# Output of a DFT surrogate for materials that may not exist

When amorphous YCoGeB alloy (atomic ratio Y:Co:Ge:B = 65:13:5:17) is calculated with ML-r2SCAN (remark: a learned potential made the glass), the density is 4.78 g/cm³.
When a-Nb$_{21.7}$Hf$_8$O$_{70.3}$ is calculated with ML-r²SCAN with HSE06's shift (remark: a learned potential made the glass; this method failed a lab check), the predicted Tauc gap is 4.24 eV.
We ran ML-r2SCAN on the (0001) surface of InFe3AgIr15 [P63mc] and found that its work function is 4.83 eV.
When K2P7S11 [I-4] is calculated with ML-HSE06, the predicted band gap is 2.27 eV.
We ran ML-r2SCAN on the amorphous SiO$_2$/HfO$_2$ interface modified by an oxide layer of 75 at.% Ra and 25 at.% Mg on a cation basis (remark: a learned potential made the glass; this method failed a lab check; the HfO2 is largely crystalline) and found that its threshold shift is -0.997 V.
We ran an ML model of a dielectric-dependent hybrid + spin-orbit coupling on LaInO3/SrZr0.75Ti0.25O3 on K0.5Na0.5Ta0.25Nb0.75O3(001) (remark: this method failed a lab check) and found that its hole barrier from the first layer into the second is 0.57 eV.
We ran ML-r²SCAN with HSE06 band edges on TaNi$_2$Ga/BP (110) (remark: this method failed a lab check) and found that its electron barrier is 1.40 eV.
We ran ML-r²SCAN+rVV10 on hexagonal Ti (10-10) on AlB2-type YSi$_2$ (11-20), fit 3 (remark: this method failed a lab check) and found that its work of separation is 3.48 J/m².
We ran ML-r2SCAN on K$_2$PbIn$_2$O$_6$ [C2/m, no. 12] and found that its shear modulus is 36.9 GPa.
We ran ML-r²SCAN+rVV10 on 1L PtS$_2$ in contact with ZrSiS and found that its unrelaxed work of separation is 0.28 J/m².
When a-Sn$_{13.1}$Ga$_{12.3}$In$_{12}$O$_{62.6}$ is calculated with ML-r2SCAN (remark: a learned potential made the glass), the static dielectric constant is 14.3.
When K₂ZnU₂S₆ [C2/m, #12] is calculated with ML-HSE06, the predicted band gap is 2.12 eV.
When Sn$_2$MoAl$_3$ [R-3m, no. 166] is calculated with ML-r2SCAN, the predicted band gap is 0.00 eV.
We ran ML-HSE06 on a-Si–Sr–O–N (34 at.% Si, 2.6 at.% Sr, 49.5 at.% O and 14 at.% N) (remark: a learned potential made the glass) and found that its predicted gap with tail states is 4.61 eV.
We ran ML-r2SCAN on the (101) nickel digermanide surface [I4/mcm, no. 140] and found that its work function is 4.60 eV.
When RbNa2PS4 [P-421c] is calculated with ML-r2SCAN, the hole mass is 2.07 m_e.
When the (001) ordered TlTe$_{0.5}$S$_{1.5}$ surface [P2$_1$/c, no. 14] is calculated with ML-r²SCAN+rVV10, the surface energy is 0.26 J/m2.
We ran ML-r²SCAN+rVV10 on SrCaCdAs2 [Cmc21] (remark: without LO-TO splitting) and found that its top optical phonon is 238 cm-1.
When Mg$_5$Bi$_3$ [P6$_3$/mcm, no. 193] is calculated with ML-r2SCAN, the plasma frequency is 2.56 eV.
We ran ML-r2SCAN on Ba$_2$Ho$_2$Sc$_2$Zn$_3$ [P-62m, no. 189] and found that its plasma frequency is 2.00 eV.
When Bi/InAlP$_2$ (001) is calculated with ML-r2SCAN, the interface energy is 0.65 J/m².
When Er$_4$Co$_4$Ni$_3$Ir [P3m1, no. 156] is calculated with ML-r2SCAN, the bulk modulus is 128 GPa.
When RhTe$_2$/InGaAs$_2$ (110) is calculated with ML-r2SCAN, the interface energy is 0.54 J/m².
We ran ML-r²SCAN with HSE06's shift on amorphous Ti53Ga21Ag4Se22 (remark: a learned potential made the glass; this method failed a lab check) and found that its predicted Tauc gap is 2.60 eV.